| compound | symmetry | theory | remark | predicted band gap [eV] |
|---|---|---|---|---|
| InHF₂ | No. 62 | ML-HSE06 hybrid DFT | - | 3.52 |
| Sc₆Co₃Se₂S₆ | No. 26 | ML-HSE06 hybrid DFT | - | 0.19 |
| AcGeCoO₆ | No. 163 | ML-HSE06 hybrid DFT | - | 2.08 |
| TlIrCl6 | C2/m | ML-HSE06 hybrid DFT | - | 1.80 |
| AgLaCl₄ (silver lanthanum chloride) | No. 13 | ML-G0W0 with spin-orbit coupling | - | 5.77 |
| Mn2Rh2O7 | Fd-3m | ML-HSE06 hybrid DFT | - | 0.00 |
| KCrSi2O6 | P21/c | ML-HSE06 hybrid DFT | - | 5.00 |
| Cs₄As₂S₅ | No. 8 | ML-HSE06 hybrid DFT | - | 3.01 |
| TlScGeS₃ | No. 14 | ML-HSE06 hybrid DFT | - | 1.52 |
| KHoTe₂ (potassium holmium telluride) | No. 5 | ML-HSE06 hybrid DFT | 4f levels left out | 2.01 |
| Ra₃SeO₆ | No. 148 | ML-HSE06 hybrid DFT | - | 4.11 |
| KRa₃NpO₆ (potassium radium neptunium oxide) | No. 167 | ML-HSE06 hybrid DFT | - | 2.97 |
| Be₃B₈O₆N₆ | No. 25 | ML-HSE06 hybrid DFT | - | 5.39 |
| Zr2Te4O11Br2 | P-1 | ML-HSE06 hybrid DFT | - | 3.87 |
| LiMn₂F₇ (lithium manganese fluoride) | No. 7 | ML-HSE06 hybrid DFT | - | 3.28 |
| Mg₃Te₂Se | No. 44 | ML-HSE06 hybrid DFT | - | 3.12 |